Estimates from a network trained on simulations for known or invented materials (not simulated directly):

film of cubic CoGa(110) on α-BiNbO4(010) by ML-r2SCAN+rVV10 => shortest nearest-neighbour distance across the interface 2.39 angstrom
hexagonal Lu5Tl3 intermetallic [P63/mcm, no. 193] by ML-r2SCAN => reflectance at a wavelength of 633 nm 53.9 %
rhombohedral Ra2CuO2Br [R-3m, no. 166] by ML-r2SCAN => constant-volume specific heat (Cv, 298 K) 0.222 J/(g K)
BaAg4 [Fmmm] by ML-r2SCAN => interband imaginary permittivity ε″ at 1.25 eV 25.1